Estimated by a model fitted to DFT

crystal & theory & W$_{sep}$ [J/m2] \\
\hline
tetragonal Pd$_{4}$Se (001)/orthorhombic Co$_{2}$Si (001) interface & ML-estimated r2SCAN+rVV10 & 4.04 \\